ML estimates for materials that may not exist (not calculations):

We ran ML-r²SCAN with HSE06 band edges on the In_{Al} defect in Li2In2AlGe2As (Cmc2_1) (defect formation energy minimized over growth conditions) (remark: further charges may be stable) and found that its charge-state +1 formation energy (E_F at the VB maximum) is 0.54 eV. When the Nb_{Zr} defect in ordered Hf0.75Zr0.25O2 (P-1) (defect formation energy minimized over growth conditions) is calculated with ML-r²SCAN with HSE06 band edges (remark: further charges may be stable), the charge-state +1 formation energy (E_F at the VB maximum) is -2.78 eV. We ran ML-r²SCAN with HSE06 band edges on the La_{C} defect in C10H8N2 (P2_1/c) (defect formation energy minimized over growth conditions) (remark: further charges may be stable) and found that its charge-state +1 formation energy (E_F at the VB maximum) is 3.12 eV. When interstitial H in GaYO3 (Pna21) (in the growth that favours it most) is calculated with ML-r²SCAN with HSE06 band edges (remark: further charges may be stable), the charge-state +1 formation energy (E_F at the VB maximum) is -2.11 eV. When the O_{P} defect in BaSi7P10 (P1) (defect formation energy minimized over growth conditions) is calculated with ML-r²SCAN with HSE06 band edges (remark: further charges may be stable), the charge-state +1 formation energy (E_F at the VB maximum) is -0.20 eV. When the Al_{Mn} defect in Mg9Mn4Ag2SnSe16 (P-4m2) (defect formation energy minimized over growth conditions) is calculated with ML-r²SCAN with HSE06 band edges (remark: further charges may be stable), the charge-state +1 formation energy (E_F at the VB maximum) is -0.40 eV. When Hf on Sc's site in Ba9Sc3Te8Se4Br3 (I4/mmm) (in the growth that favours it most) is calculated with ML-r²SCAN+rVV10 with HSE06 band edges (remark: further charges may be stable), the charge-state +1 formation energy (E_F at the VB maximum) is -1.02 eV. When In vacancy in Sr2InSiN (P21/m) (in the growth that favours it most) is calculated with ML-r²SCAN+rVV10 with HSE06 band edges (remark: further charges may be stable), the charge-state +1 formation energy (E_F at the VB maximum) is 1.35 eV.